Calculated results with some random noise added

{"compound": "baddeleyite-type HfO2", "system": "lutetium-tungsten pair (Lu(Hf)–W(Hf))", "method": "approximate HSE06", "pairing energy (Lu(Hf)′ + W(Hf)′ ⇌ (Lu(Hf)-W(Hf))′′, positive = bound) [eV]": 0.09}
{"compound": "beta-Si3N4", "system": "titanium-hydrogen pair (Ti(Si)–H(i))", "method": "approximate HSE06", "pairing energy (Ti(Si)′ + H(i)^{•} ⇌ (Ti(Si)-H(i))^{×}, positive = bound) [eV]": 0.49}
{"compound": "AlN", "system": "calcium-sulfur pair (Ca(Al)–S(N))", "method": "approximate HSE06", "pairing energy (Ca(Al)^{•} + S(N)^{•} ⇌ (Ca(Al)-S(N))^{••}, positive = bound) [eV]": -0.25}
{"compound": "InGaZnO4", "space_group": "#10", "system": "gallium-magnesium pair (Ga(Zn)–Mg(Zn)), ordered alloy", "method": "approximate HSE06", "pairing energy (p-type limit, EF = Ev, positive = bound) [eV]": -0.06}
{"compound": "monoclinic ZrO2", "space_group": "#14", "system": "carbon-niobium pair (C(O)–Nb(Zr))", "method": "approximate HSE06", "pairing energy (neutral defects, positive = bound) [eV]": 1.53}
{"compound": "rutile GeO2", "space_group": "P42/mnm", "system": "As on Ge's site next to a vacancy of O", "method": "approximate HSE06", "pairing energy (As(Ge)^{•} + v(O)^{••} ⇌ (As(Ge)-v(O))^{•••}, positive = bound) [eV]": -1.09}
{"compound": "bixbyite In2O3", "system": "molybdenum-nitrogen pair (Mo(In)–N(O))", "method": "approximate HSE06", "pairing energy (Mo(In)^{••} + N(O)′ ⇌ (Mo(In)-N(O))^{•}, positive = bound) [eV]": 1.1}
{"compound": "zinc-blende GaAs", "space_group": "F-43m", "system": "Ga on As's site next to Si on As's site", "method": "approximate HSE06", "pairing energy (Ga(As)^{•} + Si(As)′ ⇌ (Ga(As)-Si(As))^{×}, positive = bound) [eV]": 0.7}
{"compound": "GaN", "system": "carbon-carbon pair (C(N)–C(N))", "method": "approximate HSE06", "pairing energy (C(N)′ + C(N)′ ⇌ (C(N)-C(N))′′, positive = bound) [eV]": -0.35}
{"compound": "cubic Y2O3", "space_group": "#206", "system": "hafnium-silicon pair (Hf(Y)–Si(Y))", "method": "approximate HSE06", "pairing energy (Hf(Y)^{•} + Si(Y)^{••} ⇌ (Hf(Y)-Si(Y))^{•••}, positive = bound) [eV]": -0.01}
{"compound": "2H-WSe2", "system": "chlorine-molybdenum pair (Cl(Se)–Mo(W))", "method": "approximate HSE06", "pairing energy (Cl(Se)^{•} + Mo(W)^{×} ⇌ (Cl(Se)-Mo(W))^{•}, positive = bound) [eV]": 0.36}
{"compound": "ZnO", "system": "magnesium-nitrogen pair (Mg(Zn)–N(O))", "method": "approximate HSE06", "pairing energy (Mg(Zn)^{×} + N(O)^{×} ⇌ (Mg(Zn)-N(O))^{×}, positive = bound) [eV]": -0.33}
{"compound": "ordered Hf0.5Zr0.5O2", "space_group": "#7", "system": "carbon-lanthanum pair (C(O)–La(Zr)), ordered alloy", "method": "approximate HSE06", "pairing energy (C(O)′′ + La(Zr)′ ⇌ (C(O)-La(Zr))′′′, positive = bound) [eV]": -0.67}
{"compound": "rutile (TiO2)", "system": "gallium-vacancy pair (Ga(Ti)–v(O))", "method": "approximate HSE06", "remark": "sensitive to the host's soft mode", "pairing energy (neutral defects, positive = bound) [eV]": 3.57}
{"compound": "zinc-blende GaP", "space_group": "F-43m", "system": "O on P's site next to Zn on Ga's site", "method": "approximate HSE06", "pairing energy (O(P)^{•} + Zn(Ga)′ ⇌ (O(P)-Zn(Ga))^{×}, positive = bound) [eV]": 0.93}
{"compound": "diamond cubic Si", "space_group": "Fd-3m", "system": "vacancy of Si next to interstitial F", "method": "approximate HSE06", "pairing energy (v(Si)′ + F(i)^{•} ⇌ (v(Si)-F(i))^{×}, positive = bound) [eV]": 2.11}